We used a machine-learned model to estimate what the named method would give for every value below; these are not calculations or measurements. Some random noise has been added.

Entry for the Li–W complex (Li_i–W_Ge) in α-Ge: ML-DFT-HSE06 E_bind (> 0 is attractive) for neutral defects = 1.3 eV.
The ML-DFT-HSE06 binding energy (positive if they attract) (between neutral defects) for N on Si's site next to Te on Si's site in diamond cubic Si (Fd-3m) is about 3.3 eV.
With ML-DFT-HSE06, the binding energy (positive if they attract) (between neutral defects) for the Al_Si-Znᵢ associate in elemental silicon is about 1.5 eV.
According to ML-DFT-HSE06, the cluster binding energy (isolated neutral vacancy and dopants minus the neutral cluster) for a vacant site bordered by two Te and two P in substitutional positions in diamond-cubic Ge (Fd-3m) equals 7.3 eV.
Method: ML-DFT-HSE06; property: binding energy E_b (neutral defects, positive if bound); structure: a complex of an Y atom occupying a Ge lattice site and a Mg atom occupying a Si lattice site (Y_Ge–Mg_Si) in zinc-blende Si0.5Ge0.5 (F-43m, long-range-ordered alloy); value: 2.2 eV.
Here the interstitial binding energy (relative to the existing neutral cluster and a distant neutral interstitial, positive if bound) for the Co_i defect bound to the Sn2V complex in diamond cubic Si (Fd-3m) is given by ML-DFT-HSE06 as 2.93 eV.
What does ML-DFT-HSE06 give for the incremental interstitial binding energy of the defect in diamond cubic Si (Fd-3m) made by adding one W atom in an interstitial position to a monovacancy with three Bi substituted in its first shell (remark: all defects neutral)? 1.8 eV.
